Estimated by a model fitted to DFT

According to ML-predicted r²SCAN+rVV10, Fm-3m PaN(100) on P-3m1 SrMg2N2(10-11) (remark: this method failed a lab check: work of separation) has a separation work of 1.7 J/m².

According to ML-predicted r²SCAN+rVV10, a film of CoGe2(201) (Cmce) on Cs(110) (Im-3m) has a separation work of 0.93 J/m².

At the ML-predicted r²SCAN+rVV10 level, a film of Bi4Se3(0001) (R-3m) on Ta3N5(001) (Cmcm) (remark: this method failed a lab check: work of separation) shows a separation work of 0.68 J/m².

According to ML-predicted r²SCAN+rVV10, a film of CuSe2(010) (Pnnm) on Mo(100) (Im-3m) has a separation work of 3.95 J/m².

According to ML-predicted r²SCAN+rVV10, a film of Ni(100) (Fm-3m) on HfS3(001) (P2_1/m) (remark: this method failed a lab check: work of separation) has a separation work of 2.33 J/m².

According to ML-predicted r²SCAN+rVV10, a film of Tb(10-10) (P6_3/mmc) on CrB4(101) (Pnnm) has a separation work of 3.83 J/m².

At the ML-predicted r²SCAN+rVV10 level, a film of V3Ge(110) (Pm-3n) on Li3Sb(100) (Fm-3m) (remark: this method failed a lab check: work of separation) shows a separation work of 2.08 J/m².

According to ML-predicted r²SCAN+rVV10, a film of CoSn2(110) (I4/mcm) on Ba3Nb2O8(0001) (R-3m) (remark: this method failed a lab check: work of separation) has a separation work of 0.54 J/m².